antimony telluroiodide (SbTeI) [R3m] by ML-HSE06+D3 => ε(0) 36.3
Na2Ca4(O2)5 [C2/m], (001) face by ML-r²SCAN => ionization potential (IP) 4.14 eV
amorphous ZrO2 covered by crystalline RuC, with 2 O/nm² at the interface by ML-r²SCAN (remark: a learned potential made the glass; this method failed a lab check) => gate electrode EWF 4.29 eV
SrIrMn2Ga [P4/mmm] by ML-r²SCAN => plasma frequency 2.33 eV
MgSnP2O7 [P-1] by ML-r²SCAN (remark: without LO-TO splitting) => highest Γ-point phonon frequency 1201 1/cm
Ba2Pt5Au5 [Pmmm] by ML-r²SCAN => plasma frequency 3.91 eV
YH2As3O10·2H2O [P2/c], (111) surface, from the bulk band edges by ML-r²SCAN+rVV10 => ionization potential (IP) 7.97 eV
amorphous Si64B26Ca10 oxynitride with 37% N by ML-r²SCAN+rVV10 (remark: a learned potential made the glass) => elastic modulus (E) 99 GPa
Ta2Se/Si(110) Schottky junction, with Se segregated at the interface by ML-r²SCAN => interface energy E_int 0.25 J m⁻²
nickel-phosphorus-nitrogen glass (65 at.% Ni, 25 at.% P and 10 at.% N) by ML-r²SCAN (remark: a learned potential made the glass) => ΔE_form -0.26 eV per atom
Ta2Se [P63mc] by ML-r²SCAN => predicted E_gap 0.00 eV
Pd with N in solid solution (900 K) by ML-r²SCAN => Gibbs energy of GB segregation -0.31 eV
CaIn2 [Fd-3m], (111) face by ML-r²SCAN => energy of adsorption of OH (r²SCAN meta-GGA) -1.72 eV
MgCd4Te5 [I-4m2], Li on Mg's site by ML-HSE06 (remark: further charges may be stable) => (0/+) level relative to the valence band maximum 0.04 eV
BiMnSb2Se6 [C2/c] by ML-HSE06 => predicted E_gap 0.00 eV
Cu2MnGeTe2Se2 [Fmm2], vacant copper site by ML-r²SCAN+rVV10 with HSE06 band edges (remark: further charges may be stable) => (-/0) level relative to the valence band maximum 0.04 eV